formula; space group; functional; remark; result
Y2ZrS5; Pnma; ML-r2SCAN; -; magnetic moment 0.000 μB/atom
BaAuZn2Al; Imm2; ML-r2SCAN; -; formation energy with spin-orbit coupling -0.43 eV/atom
MgBeTeS; Cc; ML-r2SCAN; -; total infrared intensity 2019 km/mol
Rh2ZrSn; Cmcm; ML-r2SCAN; -; reflectance (550 nm) 49.5 %
SrRh2Ga2; P4/nmm; ML-r2SCAN; -; reflectance (dip in reflectance) 55.2 %
ScNi5Al7; R32; ML-r2SCAN; -; largest spin moment within a sphere 0.27 μB
Ba6SeN2F3; C2/m; ML-r2SCAN; -; states at Fermi level 0.216 per eV per atom
TlAlI4; P-1; ML-r²SCAN+rVV10 shifted to the HSE06 gap; -; onset of direct absorption at 10 per μm 4.40 eV
SrPt4B4; I4/m; ML-r2SCAN; -; predicted band gap with spin-orbit coupling 0.00 eV
V2Mo3; R-3m; ML-r2SCAN; -; states at Fermi level 0.531 per eV per atom
SnGe2Se6; C2/c; ML-r²SCAN+rVV10; -; mean sound speed 1.84 km/s
aluminum lanthanum oxide glass (La/(Al+La) = 0.18); -; ML-r²SCAN with HSE06's shift; "a learned potential made the glass; this method failed a lab check"; refractive index at 633 nm 1.755
P4/mmm MnAl(001) on Pnma YF3(010); -; ML-r²SCAN+rVV10; -; shortest distance across 2.03 Å
Rb3La3ZrSe8; R-3m; ML-r²SCAN+rVV10 shifted to the HSE06 gap; -; predicted onset above band gap 0.145 eV
AtBr3; Cmc21; ML-r²SCAN+rVV10; -; vibrational free energy (600 K) -271 meV/atom
Pd2AuIn2; Cmc2_1; ML-r2SCAN; -; width of hyperbolic range 0.000 eV